Task: estimate the ML-r²SCAN result for sodium zinc uranium nitride (Na4ZnU3N8) [R3m] (for T = 300 K).
Answer: κ_L (isotopically pure) 4.7 W m⁻¹ K⁻¹

Q: What does ML-r²SCAN give for Lu2Zn(SO4)2(TeO3)2 [P-1] (for T = 300 K)?
A: The κ_L (isotopically pure) is 1.55 W m⁻¹ K⁻¹.

Task: estimate the ML-r²SCAN result for ZnBeSiO4 [R3] (for T = 300 K).
Answer: κ_L (isotopically pure) 15.4 W m⁻¹ K⁻¹

Q: What does ML-r²SCAN give for spinel ZnY2Se4?
A: The average lattice thermal conductivity κ_L at 300 K without isotope scattering (Boltzmann transport equation, r2SCAN) is 4.4 W m⁻¹ K⁻¹.

Q: What does ML-r2SCAN+rVV10 give for ThTl4Po4 [C2/m] (for T = 300 K)?
A: The κ_L (isotopically pure) is 0.40 W m⁻¹ K⁻¹.

Q: What does ML-r2SCAN+rVV10 give for potassium hafnium selenide (K4HfSe4) [Pmn2_1] (temperature: 300)?
A: The average lattice thermal conductivity κ_L at 300 K without isotope scattering (Boltzmann transport equation, r2SCAN) is 0.44 W m⁻¹ K⁻¹.

Task: estimate the ML-r2SCAN+U result for GdFeO3 (gadolinium ferrite) [Pnma] (for T = 300 K).
Answer: κ_L (isotopically pure) 5.7 W m⁻¹ K⁻¹

Task: estimate the ML-r²SCAN result for Nb2P4O15 [P-1] (temperature: 300).
Answer: average lattice thermal conductivity κ_L at 300 K without isotope scattering (Boltzmann transport equation, r2SCAN) 1.79 W m⁻¹ K⁻¹

Q: What does ML-r²SCAN give for zinc beryllium selenide (ZnBeSe2) [Cm] (for T = 300 K)?
A: The κ_L (isotopically pure) is 18.5 W m⁻¹ K⁻¹.

Task: estimate the ML-r²SCAN result for TaBO4 (tantalum orthoborate) [I4_1/a].
Answer: average lattice thermal conductivity κ_L at 300 K without isotope scattering (Boltzmann transport equation, r2SCAN) 22.1 W m⁻¹ K⁻¹

Task: estimate the ML-r2SCAN+rVV10 result for SnPb2SN4 [C222_1].
Answer: average lattice thermal conductivity κ_L at 300 K without isotope scattering (Boltzmann transport equation, r2SCAN) 2.08 W m⁻¹ K⁻¹

Task: estimate the ML-r²SCAN result for tin manganese selenide (SnMn5Se6) [C2/m] (for T = 300 K).
Answer: κ_L (isotopically pure) 1.48 W m⁻¹ K⁻¹

Task: estimate the ML-r²SCAN result for Cs4BTeP2Se9 [Cc] (for T = 300 K).
Answer: κ_L (isotopically pure) 0.243 W m⁻¹ K⁻¹

Task: estimate the ML-r²SCAN result for AlTa3N6 [Pnma] (at 300 K).
Answer: κ_L (isotopically pure) 5.8 W m⁻¹ K⁻¹

Task: estimate the ML-r²SCAN result for MgTi(BO3)2 [R-3].
Answer: average lattice thermal conductivity κ_L at 300 K without isotope scattering (Boltzmann transport equation, r2SCAN) 13.7 W m⁻¹ K⁻¹

Task: estimate the ML-r2SCAN+U+rVV10 result for cesium iron manganese chloride (Cs2FeMnCl6) [P4/nmm] (for T = 300 K).
Answer: κ_L (isotopically pure) 1.05 W m⁻¹ K⁻¹